Machine-learning estimates for possibly hypothetical materials (not calculations)

BaY2Se4 (space group Fd-3m, no. 227) by ML-r2SCAN+rVV10 (remark: without LO-TO splitting) → highest optical phonon frequency at Γ 220 cm⁻¹
CoCaSr2As3 (space group C2, no. 5) by ML-r2SCAN+U (remark: without LO-TO splitting) → highest optical phonon frequency at Γ 252 cm⁻¹